Rough figures, taken from calculations and perturbed at random.

For reference, the approximate r2SCAN meta-GGA segregation energy at the most favourable site for Bi solute in Al at 700 K is -1.60 eV.
What does approximate r2SCAN meta-GGA give for the segregation energy at the most favourable site of Ba solute in Au at 550 K? about -2.00 eV.
For the segregation energy at the most favourable site for Mn solute in Ta at 400 K, the approximate r2SCAN meta-GGA value is -0.92 eV.
Using approximate r2SCAN meta-GGA, we find that the segregation energy at the most favourable site for Sc solute in Ir at 750 K is about -0.85 eV.
The approximate r2SCAN meta-GGA number for the segregation energy at the most favourable site of Ca solute in Au at 900 K is -0.74 eV.
Next is Ti solute in W at 800 K, where approximate r2SCAN meta-GGA puts the segregation energy at the most favourable site at -0.34 eV.
If you need the segregation energy at the most favourable site for Tl solute in Cu at 650 K, approximate r2SCAN meta-GGA gives -1.11 eV.
In approximate r2SCAN meta-GGA, the segregation energy at the most favourable site associated with Ru solute in Pt at 750 K is 0.14 eV.
We report the approximate r2SCAN meta-GGA segregation energy at the most favourable site for Mo solute in Ni at 400 K as about -0.6 eV.
This section concerns Ta solute in Ag at 500 K, whose segregation energy at the most favourable site in approximate r2SCAN meta-GGA is about -0.22 eV.
According to approximate r2SCAN meta-GGA, the segregation energy at the most favourable site for vanadium solute in Ti at 600 K equals about -0.41 eV.
Result for O solute in Ru at 400 K, approximate r2SCAN meta-GGA level, segregation energy at the most favourable site: -1.4 eV.
For the segregation energy at the most favourable site of Sn in an hcp Co matrix (T = 700 K), approximate r2SCAN meta-GGA yields about -0.5 eV.
[approximate r2SCAN meta-GGA] The segregation energy at the most favourable site for Nb solute in Cu at 500 K is -0.86 eV.
Note on S solute in Ta at 450 K: segregation energy at the most favourable site with approximate r2SCAN meta-GGA is about -3.4 eV.
Note on Zr in Ni at 900 K: segregation energy at the most favourable site with approximate r2SCAN meta-GGA is -1.23 eV.
Question: For Nb solute in Ti at 600 K, what is the segregation energy at the most favourable site in approximate r2SCAN meta-GGA? Answer: -0.13 eV.
